Estimates from a network trained on simulations (not simulated directly)

When amorphous Si0.94B0.06O1.433N0.358 is calculated with ML-r²SCAN (remark: a learned potential made the glass), the static dielectric constant is 4.51.
We ran ML-r2SCAN+rVV10 on the (10-14) facet of Zr3Se5 [R-3m] and found that its work function is 4.43 eV.
When La4PtSe2S [P2/m] is calculated with ML-r2SCAN+rVV10, the shear modulus is 32.9 GPa.
We ran ML-HSEsol on Cs2Li3Ti2Cu3Te8 [P2/m] and found that its formation energy is -0.86 eV/atom.
When ordered In0.8Al0.2 [I4/m] is calculated with ML-r²SCAN, the estimated band gap is 0.00 eV.
We ran ML-r²SCAN on CaLuClO6 [P1] and found that its formation energy is -1.79 eV/atom.
When Nb3S4(10-10) on a Bi2Te2Se(0001) substrate is calculated with ML-r2SCAN+rVV10 with HSE06 band edges (remark: this method failed a lab check), the electron barrier is -0.75 eV.
When In0.0625Ga0.9375As0.875P0.125/Zn0.125Cd0.4375Mg0.4375S on GaAs(001) is calculated with ML-HSE06 with spin–orbit coupling (remark: this method failed a lab check), the hole barrier from the first layer into the second is 1.84 eV.
When the (111) facet of MgBi2O4 [Fd-3m] is calculated with ML-r²SCAN, the ionization energy is 4.33 eV.
When a Si/AlGaAs (Al fraction 0.125) heterostructure on a (001) GaAs substrate is calculated with ML-HSE06 with spin–orbit coupling (remark: this method failed a lab check), the hole barrier from the first layer into the second is -0.03 eV.
We ran ML-r²SCAN on Cs3FS2O6·H2O [P-1] and found that its shear modulus is 7.6 GPa.
We ran ML-HSE on Rb2LuScS4 [P-3m1] and found that its estimated band gap is 3.01 eV.